Estimated by a model fitted to DFT

Formula; Space group; Case; Functional; Remark; Result
cubic BAs; F-43m; nearest-neighbor pair of an extra, interstitial N atom and substitutional Lu on the B sublattice; ML-HSE06; shallow levels aren't counted; 0/-1 level relative to the VBM 0.73 eV
monoclinic ZrO2; -; first-neighbour pair formed by Cu occupying one Zr site and a single H interstitial; ML-estimated HSE06; shallow levels aren't counted; ε(0/-1) − E_V 1.73 eV
α-quartz GeO2; P3121; Co_i-Fe_i pair; surrogate HSE06; shallow levels aren't counted; +3/+2 charge-state transition energy above the VBM 1.67 eV
HfZrO4; Pc; complex of Sc at a site normally held by Hf and Cu at an interstitial site at nearest-neighbour separation, an ordered alloy; estimated HSE06; shallow levels aren't counted; ε(+2/+1) − E_V 0.74 eV